{"compound": "Os(0001)/Li2SiO3(100) stack", "method": "ML-r2SCAN+rVV10", "remark": "this method failed a lab check", "separation work [J/m^2]": 0.57}
{"compound": "Al with N in solid solution (400 K)", "method": "ML-r2SCAN meta-GGA", "grain-boundary segregation free energy ΔG_seg [eV]": -0.41}
{"compound": "B10Se72Te18 glass", "method": "ML-r2SCAN meta-GGA", "remark": "a learned potential made the glass", "static dielectric constant": 12.9}
{"compound": "SiPd2Se4", "space_group": "P21/m, no. 11", "method": "ML-r2SCAN+rVV10", "valence-band hole effective mass [m0]": 1.20}
{"compound": "inverse perovskite SnCe3N (100)", "method": "ML-r2SCAN meta-GGA", "E_vac − E_F [eV]": 2.59}
{"compound": "largely disordered La3Ag gate on a-Al2O3, with 4.5 O/nm² at the interface", "method": "ML-r2SCAN meta-GGA", "remark": "a learned potential made the glass; this method failed a lab check", "gate electrode EWF [eV]": 3.17}
{"compound": "HfTa2B2", "space_group": "P4/mbm", "system": "(111) surface", "method": "ML-r2SCAN meta-GGA", "specific surface energy [J/m^2]": 3.15}
{"compound": "ReO3 on CdZnTe2(001)", "method": "ML-r2SCAN meta-GGA", "interfacial energy [J/m^2]": -0.39}